* Sr2ZnWO6 in I4/m, (101) surface, from the bulk band edges: ML-HSE valence band maximum below the vacuum level 5.80 eV
* Ga2CaSiO6 in C2/c, no. 15, (001) surface, from the bulk band edges: ML-HSE valence band maximum below the vacuum level 7.97 eV
* magnesium cadmium selenide MgCd3Se4 in I-42m, no. 121, (001) surface, from the bulk band edges: ML-HSE valence band maximum below the vacuum level 6.21 eV
* yttrium chromium fluoride YCrF6 in P-1, no. 2, (010) surface, from the bulk band edges: ML-HSE valence band maximum below the vacuum level 9.35 eV
* Li2NaAsS4 in I-42m, no. 121, (100) surface, from the bulk band edges: ML-r²SCAN valence band maximum below the vacuum level 6.65 eV
* MoHf2O6 in C2/c, (11-1) surface, from the bulk band edges: ML-HSE valence band maximum below the vacuum level 6.30 eV
* calcium cadmium sulfide CaCd2S3 in P-1, no. 2, (01-1) surface, from the bulk band edges: ML-r²SCAN+rVV10 valence band maximum below the vacuum level 5.86 eV
* C14H17N3O5 in P-1, no. 2, (1-12) surface, from the bulk band edges: ML-HSE valence band maximum below the vacuum level 6.08 eV
* Sr2YAg5S6 in C2/m, (10-1) surface, from the bulk band edges: ML-r²SCAN valence band maximum below the vacuum level 4.88 eV
* Ba3HfSe5S2 in P-4, (110) surface, from the bulk band edges: ML-HSE valence band maximum below the vacuum level 4.78 eV
* nickel vanadium molybdenum oxide NiV2MoO9 in C2/m, no. 12, (101) surface, from the bulk band edges: ML-r²SCAN+U valence band maximum below the vacuum level 8.43 eV
* ThBePO4N in P2_1/c, no. 14, (10-2) surface, from the bulk band edges: ML-r²SCAN valence band maximum below the vacuum level 6.53 eV